Machine-learning estimates, not calculations

crystal	system	functional	remark	result
baddeleyite-type HfO2	C_O-Cu_Hf pair	ML-HSE06	shallow levels aren't counted	ε(-3/-4) referenced to the valence band edge 4.17 eV
β-Ga2O3	Mo on Ga's site next to Zr on Ga's site	estimated HSE06	shallow levels aren't counted	position of the +3/+2 level above the VBM 1.7 eV
4H-SiC	Ti on the Si site next to interstitial Na	surrogate HSE06	shallow levels aren't counted	transition level above valence band (+1/0) 2.44 eV